* Zn$_{5}$MgLaSr$_{3}$ (space group C2, No. 5): ML-r2SCAN meta-GGA estimated VBM–CBM gap 0.0 eV
* barium oxide (100) [Fm$\bar{3}$m] grown on Ba$_{3}$P$_{14}$(10$\bar{1}$) [P2$_{1}$/c]: ML-r2SCAN+rVV10 with HSE06 band edges hole barrier from BaO into Ba$_{3}$P$_{14}$ 0.2 eV
* NaGaSeS (space group Cc): ML-r2SCAN+rVV10 bulk elastic modulus 34 GPa
* Rh(111) on CaF2(110) (fluorite structure): ML-r2SCAN+rVV10 (remark: this method failed a lab check) W$_{sep}$ 0.6 J/m²
* amorphous Hf53Ti29Si12Ca6 oxynitride with 15% N: ML-r2SCAN with HSE06's shift (remark: a learned potential made the glass; this method failed a lab check) estimated optical band gap (Tauc) 3.7 eV
* palladium ditelluride/ML zirconium nitride chloride contact: ML-r2SCAN+rVV10 ideal work of separation (unrelaxed) 0.2 J/m²
* C$_{17}$H$_{12}$ClNO$_{2}$ (space group P$\bar{1}$, No. 2): ML-r2SCAN+rVV10 estimated VBM–CBM gap 2.5 eV
* InAs0.125P0.875/In0.1875Al0.8125As0.6875Sb0.3125 on GaAs(001): ML-HSE06 + SOC (remark: this method failed a lab check) hole barrier from InAs$_{0.125}$P$_{0.875}$ into In$_{0.1875}$Al$_{0.8125}$As$_{0.6875}$Sb$_{0.3125}$ -0.4 eV
* SrAlF5 (space group C2/c): ML-r2SCAN meta-GGA electron band mass 0.6 mₑ
* Cu$_{3}$Y$_{3}$Sb$_{4}$ (space group I$\bar{4}$3d, No. 220), substitutional zirconium impurity at the yttrium site: ML-r2SCAN with HSE06 band edges (remark: further charges may be stable) transition level ε(+1/0) measured from the VBM 0.6 eV
* FeV2Se5 (space group Cmcm), (010) surface: ML-RPBE adsorption energy of atomic sulfur at the GGA-RPBE level 1.0 eV
* ordered CdTe$_{0.25}$Se$_{0.75}$ (space group R3m, No. 160), substitutional nitrogen impurity at the tellurium site: ML-r2SCAN+rVV10 with HSE06 band edges (remark: further charges may be stable) transition level ε(0/−1) measured from the VBM 0.1 eV
* In$_{3}$AgNiRh$_{4}$Mn$_{3}$ (space group I$\bar{4}$m2, No. 119): ML-r2SCAN meta-GGA modulus of rigidity (G) 60 GPa
* amorphous Ta39Ti23La21Si17 oxide: ML-HSE06 hybrid DFT (remark: a learned potential made the glass) estimated energy gap including band tails 4.6 eV
* amorphous SiO2/HfO2 with an oxide layer of 75% Al and 25% Li: ML-r2SCAN meta-GGA (remark: a learned potential made the glass; this method failed a lab check; the HfO2 is largely crystalline) threshold voltage shift -0.29 V
* ZrRh$_{3}$Ge$_{2}$C$_{2}$ (space group P3m1, No. 156): ML-r2SCAN meta-GGA Drude plasma energy ħΩ_p 4.2 eV
* Mo$_{2}$MnO$_{4}$ (space group Fd$\bar{3}$m, No. 227): ML-r2SCAN+U modulus of rigidity (G) 37 GPa
* melt-quenched amorphous Ge$_{26}$As$_{29}$Se$_{13}$S$_{32}$: ML-r2SCAN+D3 (remark: a learned potential made the glass) energy of formation -0.1 eV atom⁻¹
* Sr$_{3}$SeTe$_{2}$ (space group Immm, No. 71): ML-r2SCAN+rVV10 hole effective mass 0.6 mₑ
* Bi2C3Ti3O12 (space group P-1): ML-r2SCAN meta-GGA estimated VBM–CBM gap 0.3 eV
* Zn2Cu3Ga (space group R-3m), (10-17) surface: ML-r2SCAN meta-GGA work function Φ 4.4 eV
* Hf$_{4}$RbTe$_{8}$ (space group F$\bar{4}$3m, No. 216): ML-r2SCAN, quasi-harmonic to first order mean linear thermal expansion coefficient at 300 K from r2SCAN 15 10⁻⁶/K
* Sr(HSeO3)2 (space group P21/c): ML-HSE06 hybrid DFT estimated VBM–CBM gap 6.0 eV
* PdS2 (space group I4/mcm): ML-r2SCAN+rVV10 modulus of rigidity (G) 25 GPa